compound  symmetry  system  method  result
Re(0001)–SnO2-ended BaSnO3(001) interface  -  -  ML-r2SCAN+rVV10 with HSE06 band edges  electron Schottky barrier -0.3 eV
CoPt4  I4/m  (112) surface  ML-r2SCAN  surface energy γ 1.8 J m⁻²